1. Sb2GeO4 (space group Pnma, #62): ML-r²SCAN+rVV10 hole effective mass 1.42 m₀